Neural-network predictions (not simulated directly):

a-GeSiSeS (atomic ratio Ge:Si:Se:S = 19:32:36:13) | ML-r²SCAN+D3 (remark: a learned potential made the glass) | predicted gap without tail states: 1.74 eV